Estimates from a network trained on simulations for real and hypothetical materials (not calculations)

[ML-r²SCAN with hybrid band edges] a-Lu₀.₈Ti₀.₂O₀.₉₇N₀.₄₂ gate dielectric on SiGe (remark: a learned potential made the glass; this method failed a lab check): electron barrier = 1.52 eV
[ML-r2SCAN] CuSO₄ (copper(II) sulfate) in P-1, no. 2, neutral missing O atom, O-rich chemical potentials: defect formation energy = 2.27 eV
[ML-r²SCAN+rVV10 with HSE06 band edges] MoC (10-10) [P-6m2] contact on ZnCO₃ (10-14) [R-3c] (remark: this method failed a lab check): electron barrier = 2.84 eV
[an ML model of a dielectric-dependent hybrid + SOC] Ag₀.₅K₀.₅NbO₃/AgTaO₃ (substrate: PbZrO₃(001)) (remark: this method failed a lab check): hole barrier from the first layer into the second = -0.03 eV
[ML-r²SCAN+rVV10 with HSE06 band edges] monolayer α-In2Se3 (tetrahedral In down) on Hf(0001) (remark: this method failed a lab check): electron barrier = 0.55 eV
[ML-r²SCAN+rVV10] SnZn₅ in Cmmm, no. 65, (110) face: work function = 4.31 eV
[ML-r²SCAN with HSE06's shift] melt-quenched amorphous SiAlOxNy (Si:Al = 60:40, O:N = 71:29) (remark: a learned potential made the glass; this method failed a lab check): estimated Tauc gap = 5.53 eV
[ML-r²SCAN+U] CoI2O9 in P-3c1, at 300 K: isotopically pure lattice thermal conductivity = 8.3 W/(m K)